Machine-learning estimates, not calculations

We ran ML-predicted HSE06 hybrid DFT on an In_Ca-V_F pair in alpha-CaF2 and found that its binding energy (energy cost of separating the pair) for (In_Ca–V_F)^- formed from In_Ca^- + V_F^0 is 1.01 eV.
We ran ML-r2SCAN meta-GGA on Sb migration by the interstitial mechanism in Cu2O (Pn-3m) (cuprite, charge +5) and found that its migration barrier is 1.35 eV.
We ran surrogate HSE06 hybrid DFT on a Sn_Hf-H_i pair in monoclinic HfO2 (remark: shallow levels aren't counted) and found that its E(+/−) - E_VBM is 3.9 eV.
We ran ML-predicted HSE06 hybrid DFT on an Ag_Si-Sc_Si pair in alpha-quartz SiO2 (No. 154) (remark: shallow levels aren't counted) and found that its E(3−/4−) - E_VBM is 5.12 eV.
When an Ag_Si-Pt_Si pair in diamond cubic Si (No. 227) is calculated with ML-HSE06 hybrid DFT, the binding energy (energy cost of separating the pair) for neutral pair from neutral constituents is 1.54 eV.
When diffusion of interstitial tantalum in Ga2O3 (No. 12) (β-phase, doubly positive) is calculated with ML-estimated HSE06 hybrid DFT, the migration barrier is 1.29 eV.
We ran ML-predicted r2SCAN meta-GGA on diffusion of interstitial gold in BeO (No. 186) (wurtzite, singly positive) and found that its migration barrier is 0.76 eV.
We ran ML-estimated HSE06 hybrid DFT on a Mn_i-Ni_i pair in c-In2O3 and found that its binding energy (energy cost of separating the pair) for Fermi energy at the conduction band edge is 0.43 eV.
We ran estimated HSE06 hybrid DFT on an Ag_Sn-Si_Sn pair in tetragonal SnO (remark: shallow levels aren't counted) and found that its E(0/−) - E_VBM is 0.3 eV.
When a K_i-N_i pair in α-GaN is calculated with surrogate HSE06 hybrid DFT, the binding energy (energy cost of separating the pair) for (K_i–N_i)^2+ formed from K_i^+ + N_i^+ is -0.39 eV.
We ran estimated HSE06 hybrid DFT on As on Ga's site next to interstitial Na in zinc-blende GaAs (F-43m) (remark: shallow levels aren't counted) and found that its E_CBM - E(2+/+) is 1.09 eV.
We ran ML-HSE06 hybrid DFT on Si on C's site next to interstitial Li in 4H-SiC (P63mc) and found that its binding energy (energy cost of separating the pair) for neutral pair from neutral constituents is 0.36 eV.